Predictions of a model fitted to DFT for real and hypothetical materials (not simulated directly).

formula	symmetry	case	theory	ΔH_sol (elemental solute reference) [eV]
elemental bismuth	R-3m	dilute limit of Mg doping	ML-r2SCAN+rVV10	0.38
metallic rhodium	Fm-3m	dilute limit of Ni doping	ML-r²SCAN	0.16
fcc gold	-	dilute limit of Pt doping	ML-r²SCAN	0.05
bcc elemental chromium	-	dilute limit of Si doping	ML-r²SCAN	-0.51
fcc metallic silver	-	dilute limit of Ge doping	ML-r²SCAN	0.46
palladium	P63/mmc	dilute limit of Bi doping	ML-r²SCAN	-0.86
face-centered cubic platinum	-	dilute limit of Mg doping	ML-r²SCAN	-2.61
aluminium	Fm-3m	dilute limit of Sc doping	ML-r²SCAN	-1.22